Estimates for ideal, clean interfaces

| Formula | Functional | Remark | Work of separation W_sep [J/m^2] |
|---|---|---|---|
| Cmcm YGe(001) on P63/mmc NiSb(10-10) | ML-estimated r²SCAN+rVV10 | - | 1.59 |
| tetragonal Bi2OS2(001) covered by cubic ScRh3(100) | ML-estimated r²SCAN+rVV10 | this method failed a lab check: work of separation | 2.78 |
| cubic LuPd(110) covered by orthorhombic Pd2B(010) | ML-estimated r²SCAN+rVV10 | - | 2.81 |
| niobium(110)/Ta-terminated ε-Fe2N-structured ditantalum nitride (10−11) | ML-estimated r²SCAN+rVV10 | this method has passed no lab check, and failed one on pairs that react | 4.48 |